A fitted model's guesses for known or invented materials.

With ML-r2SCAN, we obtain for the neutral Se vacancy (V_Se) in Ca27Te2Se25 (space group Immm) a change in total cell magnetization due to one vacancy of 0.006 Bohr magnetons. With ML-HSE06, we obtain for Mn(SO3)2 (space group P2_1/c) a mean atomic volume of 13.5 A^3/atom.